Every entry in this file is a machine-learned estimate of what the listed functional would return, not a calculated or measured result. Some random noise has been added.

Property: pairing energy (neutral pair from neutral constituents, energy cost of separating the pair); system: the Ga–Li complex (Ga_{Al}–Liᵢ) in rhombohedral perovskite AlLaO₃; ML-HSE06 value: 0.9 eV.
Turning to a complex of Al on the Si site and H on the Ge site (Al_Si–H_Ge) in zinc-blende Si0.5Ge0.5 (F-43m, no. 216, an ordered alloy), the ML-HSE06 binding energy of the complex (energy cost of separating the pair) for neutral pair from neutral constituents amounts to 1.7 eV.
Going by ML-HSE06, the binding energy (positive if they attract) (between neutral defects) for N_Ge-Sb_Ge in zinc-blende Si0.5Ge0.5 (ordered alloy) should be 0.7 eV.
At the ML-HSE06 level, the interstitial trapping energy (energy before capture minus energy after, neutral charge states throughout) for diamond cubic Si containing the iron interstitial attached to a vacancy decorated with three P on adjacent substitutional sites is about 3.26 eV.
The short answer is that the ML-r²SCAN relaxed separation work for Au(111) on B-terminated NbB₂(0001) with 8.0e14 atoms/cm² of oxygen where the two meet (remark: not checked against measurements) is about 0.19 J/m2.
When an extra sulfur atom between lattice sites at the interface between NiGe (MnP type) and SiGe(001) (remark: an idealized interface) is treated with ML-r²SCAN, the segregation energy per atom (most stable interface position minus a position inside the semiconductor) is -2.77 eV.
Note on the Co(0001)/MoSi₂(001) stack with chlorine at a dose of 1.3e15 cm^-2 between the layers (remark: not checked against measurements): relaxed separation energy per unit area with ML-r²SCAN is 2.3 J/m2.
